Rough figures, taken from calculations and perturbed at random

{"compound": "zinc-blende boron nitride", "system": "interstitial Ru (Ruᵢ) diffusion, q = +2", "method": "approximate r²SCAN", "barrier to long-range migration in three dimensions [eV]": 4.07}
{"compound": "WSe2", "space_group": "P63/mmc", "system": "Mo migration by the interstitial mechanism, bulk 2H, charge +1, unpaired electrons: 5", "method": "approximate r²SCAN", "(0 0 1) in-plane migration barrier [eV]": 0.59}
{"compound": "rhombohedral lanthanum aluminium oxide", "system": "interstitial Hf (Hfᵢ) diffusion, q = +4", "method": "approximate HSE06", "remark": "In r2SCAN a form with the displaced host atom further from the guest, or the host further rearranged, lies up to 0.5 eV below the lowest compact form", "barrier to long-range migration in three dimensions [eV]": 4.01}
{"compound": "tetragonal zirconium(IV) oxide", "system": "interstitial H (Hᵢ) diffusion, q = +1", "method": "approximate r²SCAN", "barrier to long-range migration in three dimensions [eV]": 0.14}
{"compound": "rutile titanium(IV) oxide", "system": "interstitial W (Wᵢ) diffusion, q = +6", "method": "approximate HSE06", "(0 0 1) in-plane migration barrier [eV]": 1.71}